Predictions of a model fitted to DFT for materials that may not exist.

| Formula | Functional | Remark | Dielectric constant κ (static) |
|---|---|---|---|
| glassy 47.2La2O3-40ZrO2-12.8Al2O3 (mol%) | ML-r2SCAN meta-GGA | a learned potential made the glass | 23.0 |
| glassy As2Sb55Ag43 | ML-r2SCAN meta-GGA | a learned potential made the glass | 30.5 |
| amorphous Sb54Si29Zr17 oxide | ML-r2SCAN meta-GGA | a learned potential made the glass | 11.6 |
| glassy 74.4SiO2-8.3B2O3-14.4BaO-2.8Y2O3 (mol%) | ML-r2SCAN meta-GGA | a learned potential made the glass | 5.94 |
| glassy 63GeO2-28TiO2-9BaO (mol%) | ML-r2SCAN meta-GGA | a learned potential made the glass | 10.2 |
| glassy 91SnO2-5.8Ga2O3-3.2ZnO (mol%) | ML-r2SCAN meta-GGA | a learned potential made the glass | 14.4 |
| glassy Ge26Se53Te21 | ML-r2SCAN meta-GGA | a learned potential made the glass | 10.9 |
| glassy 93WO3-3.7Bi2O3-3.2Al2O3 (mol%) | ML-r2SCAN meta-GGA | a learned potential made the glass | 11.1 |
| glassy 39SnO2-32TiO2-29HfO2 (mol%) | ML-r2SCAN meta-GGA | a learned potential made the glass | 18.7 |
| glassy 32.1Ta2O5-57.1SiO2-10.7Nb2O5 (mol%) | ML-r2SCAN meta-GGA | a learned potential made the glass | 10.7 |
| glassy 58.2HfO2-39.8MgO-2La2O3 (mol%) | ML-r2SCAN meta-GGA | a learned potential made the glass | 16.8 |
| amorphous Ge29Sb12S59 | ML-r2SCAN meta-GGA | a learned potential made the glass | 12.6 |